These calculated values have been blurred a little, so none is exact.

The approximate r2SCAN number for the impurity-vacancy binding energy (positive for attraction) of Ag-vacancy-assisted migration of Ag-site Si in Ag is about 0.10 eV.
In the case of Mo3Si (100) grown on Mo (100), the work of separation from approximate r²SCAN+rVV10 is about 5.19 J/m2.
Method: approximate HSE06; property: E_bind (positive means attraction) for neutral defects; structure: a F–F defect pair (F_O–F_O) in bixbyite Sc2O3; value: about 0.46 eV.
Here the impurity transfer energy from bulk InP to bulk In0.5Ga0.5As for N substituting for As or P at the In0.5Ga0.5As/InP(001) interface (1.43·10¹⁴ at./cm²) is given by approximate r2SCAN as about 0.13 eV.
The approximate r²SCAN+rVV10 with HSE06 band edges prediction for the φ_Bp of Mo3B2 (100)/AgCu2PS4 (110) (remark: this method failed a lab check: a barrier's change between two metals on one substrate) is about 0.2 eV.
In the case of the hexagonal GaN (11-20)/CdP2 (100) heterojunction, the ΔE_v (GaN relative to CdP2) from approximate r²SCAN+rVV10 with HSE06 band edges is about -1.56 eV.
Turning to Mg on Si's site next to interstitial H in α-quartz SiO2 (P3221) (remark: the host may rearrange around Mg_Si(0)), the approximate HSE06 E_bind (positive means attraction) for neutral defects amounts to about 6.0 eV.
For Co_i diffusion in 3C-SiC (#216, singly positive, unpaired electrons: 2), the 3D migration barrier expected from approximate r2SCAN is 2.00 eV.
Evaluating the unrelaxed work of separation for the a-Al2O3/crystalline Hf3TaC4 interface, with 2 interfacial O atoms per nm² (remark: a learned potential made the glass) with approximate r2SCAN gives about 3.27 J/m2.
Going by approximate r2SCAN, the unrelaxed work of separation for Co3Nb on amorphous ZrO2 (remark: a learned potential made the glass) should be about 2.33 J/m2.
Property: vacancy formation energy E_f; system: Si migration by the vacancy mechanism in Al (Fm-3m, fcc, on Al's site, paired with a vacancy of Al); approximate r2SCAN value: about 0.83 eV.
For Sb_i diffusion in bixbyite Sc2O3 (#206, singly positive), approximate r2SCAN gives the 3D migration barrier as about 2.28 eV.
